| Compound | Space group | Case | Method | Result |
|---|---|---|---|---|
| Y3Al3NiIr | Pm, No. 6 | - | ML-DFT-r2SCAN | Debye temperature 310 K |
| LiNi2HO3 | Immm, No. 71 | - | ML-DFT-r2SCAN | electron polaron mass 2.09 m_e |
| Rb3Cr2At9 | P63/mmc, No. 194 | (10-10) face | ML-r2SCAN+U+rVV10 | tensile surface stress averaged over directions 0.02 N/m |
| OIrZn2Al | Imm2, No. 44 | - | ML-DFT-r2SCAN | states at Fermi level with spin-orbit coupling 0.234 per eV per atom |